Estimated by a model fitted to DFT

rhombohedral perovskite LaAlO3, nearest-neighbour configuration of Cd at a site normally held by La and the Mg-on-La substitution by surrogate HSE06 → binding energy (Fermi level at mid-gap) 0.03 eV
β-Ga2O3, nearest-neighbor pair of interstitial Ga and Cu substituting for Ga by ML-HSE06 (remark: shallow levels aren't counted) → +2/+1 level relative to the VBM 1.33 eV